ML-DFT-r2SCAN predicts that GaSm3S6 (space group Pnnm) has a K_0 of 83 GPa.
ML-r2SCAN+rVV10 with HSE06 band edges predicts that the TiC(100)/ML MoSSe (S side down) contact (remark: this method failed a lab check) has an electron barrier height of 0.35 eV.
ML-DFT-HSE06 predicts that Os3Al2Ge2Sn (space group P-4n2) has an estimated E_gap of 1.25 eV.
ML-DFT-r2SCAN gives VGaSe4 (space group R-3) a m_e* of 2.41 m0.
ML-DFT-r2SCAN predicts that chlorine in aluminum at 450 K has a grain boundary segregation free energy of -1.41 eV.
ML-DFT-r2SCAN predicts that the (112) surface of LaPaO4 (space group I41/amd) has a surface energy σ of 0.83 J m⁻².
ML-DFT-r2SCAN predicts that the (010) surface of Li4Sr2CaGe2N6 (space group C2/m) has a VBM depth below vacuum of 3.12 eV.
ML-DFT-r2SCAN predicts that Hf2O9P2 (space group Cmce) has a static k value of 9.8.